Rough figures, taken from calculations and perturbed at random

Crystal & Symmetry & System & Functional & Remark & Result \\
\hline
HfZrO4 & Pc & nearest-neighbor pair of the Zr vacancy and a F_O substitution, an ordered alloy & approximate HSE06 & F_O–v_Zr can rearrange into a lower defect & position of the -1/-3 level above the VBM 1.35 eV \\
monoclinic HfO2 & - & nearest-neighbour pair of the O vacancy and La at a site normally held by Hf & approximate HSE06 & - & location of ε(0/-1) above the valence band edge 5.01 eV \\
4H-SiC & - & Cl in place of one C atom next to a C vacancy & approximate HSE06 & Cl_C–v_C(+5) may not be converged; Cl_C–v_C(+4) may not be converged & +5/+4 level, VBM-referenced 0.34 eV \\
MgO & Fm-3m & complex of Sc on the Mg site and a Sc_Mg substitution & approximate HSE06 & - & transition level above valence band (+2/+1) 5.25 eV \\
wurtzite GaN & - & Cd-on-Ga substitution and the As-on-N substitution on neighbouring sites & approximate HSE06 & As_N–Cd_Ga can rearrange into a lower defect & transition level above valence band (0/-1) 1.32 eV \\
Si-I & - & Al on Si's site next to Se on Si's site & approximate HSE06 & - & thermodynamic charge transition level (+1/0) from the valence band 1.12 eV \\
α-Al2O3 & R-3c & Si on Al's site next to Si on Al's site & approximate HSE06 & - & +2/-2 charge-state transition energy above the VBM 6.36 eV \\
zinc-blende InP & - & substitutional Be on the In site directly beside O occupying one P site & approximate HSE06 & - & E(+2/0) − E_VBM 0.75 eV \\
monoclinic ZrO2 & - & C on the O sublattice adjacent to Mg at a site normally held by Zr & approximate HSE06 & the host may rearrange around C_O–Mg_Zr(+6); C_O–Mg_Zr(+6) may not be converged & E(+6/+4) − E_VBM 0.9 eV \\
beta-Ga2O3 & C2/m & nearest-neighbor pair of Fe replacing a Ga atom and a C atom occupying an O site & approximate HSE06 & the host may rearrange around C_O–Fe_Ga(+5); C_O–Fe_Ga(+5) may not be converged & transition level for +5/+3 relative to the VBM 1.39 eV \\
alpha-quartz SiO2 & P3221 & first-neighbour pair formed by Ga substituting for Si and Mg substituting for Si & approximate HSE06 & - & transition level above valence band (-1/-2) 3.11 eV \\
β-Si3N4 & - & nearest-neighbour configuration of Hf on the Si sublattice and a single C atom replacing N & approximate HSE06 & - & 0/-1 level, VBM-referenced 1.68 eV \\
cubic BN & - & complex of an oxygen atom occupying a nitrogen site and the nitrogen vacancy & approximate HSE06 & O_N–v_N can rearrange into a lower defect; at or just beyond a band edge in HSE06 & transition level above valence band (+3/+2) 0.32 eV \\
ZB GaAs & - & Be-on-Ga substitution paired with an empty As lattice site at nearest-neighbour distance & approximate HSE06 & - & ε(+2/0) − E_V 0.6 eV \\
hafnon (HfSiO4) & - & nearest-neighbour configuration of a vacant Si site and P occupying one Si site & approximate HSE06 & P_Si–v_Si(+1) can rearrange into a lower defect; P_Si–v_Si can rearrange into a lower defect & ε(+1/0) referenced to the valence band edge 2.11 eV \\
anatase (TiO2) & - & Mg in place of one Ti atom paired with Nb substituting for Ti & approximate HSE06 & the host may rearrange around Mg_Ti–Nb_Ti(+1) & transition level above valence band (+1/-1) 1.28 eV \\
rutile SnO2 & - & N in place of one O atom next to Zn substituting for Sn & approximate HSE06 & N_O–Zn_Sn(+5) may not be converged & +5/+3 charge-state transition energy above the VBM 0.01 eV \\
wurtzite AlN & - & Zr replacing an Al atom & approximate HSE06 & - & ε(+1/0) referenced to the valence band edge 4.87 eV \\